ML estimates for real and hypothetical materials (not first-principles results).

When Hg2BiMnO6 (space group Cmc2_1, orthorhombic) is calculated with ML-r2SCAN+U, the elastic constant (C12) is 33 GPa.
When Ce2PuN2Se2 (space group P2_1, monoclinic) is calculated with ML-r2SCAN, the elastic constant (C12) is 47 GPa.
We ran ML-r2SCAN on SrNi2PbN (space group P4/mmm, tetragonal) and found that its elastic constant (C12) is 61 GPa.
We ran ML-r2SCAN+rVV10 on PbCdS2 (space group R-3m, rhombohedral) and found that its elastic constant (C12) is 46 GPa.